# A fitted model's guesses (not simulated directly)

At the ML-r2SCAN+rVV10 level, amorphous Al57Cr35Te8 oxide (remark: a learned potential made the glass) shows a mass per unit volume of 3.96 g/cc.